# Estimates from a network trained on simulations for materials that may not exist (not first-principles results)

Formula	Symmetry	Method	Remark	Result
single-layer WS2 channel with an amorphous La0.6Nd0.4O1.5 dielectric	-	ML-r2SCAN with hybrid band edges	a learned potential made the glass; this method failed a lab check; 4f levels left out	electron barrier 3.3 eV
monoclinic Sr2Ru3O10 (110) deposited on tetragonal WSi2 (001)	-	ML-r2SCAN+rVV10	this method failed a lab check	work of separation 4.1 J/m²
NaLiZnS2	P3m1	ML-r2SCAN	-	electron effective mass 0.26 m_e
Ba13In3Ni8Au2	Fm-3m	ML-r2SCAN	-	plasma energy in r2SCAN 1.6 eV